| Compound | Symmetry | Method | Optical dielectric constant (imaginary part, 633 nm) |
|---|---|---|---|
| CoSn<sub>8</sub>Ge<sub>3</sub>PdRu<sub>10</sub> | P1, triclinic | ML-r2SCAN | 19.3 |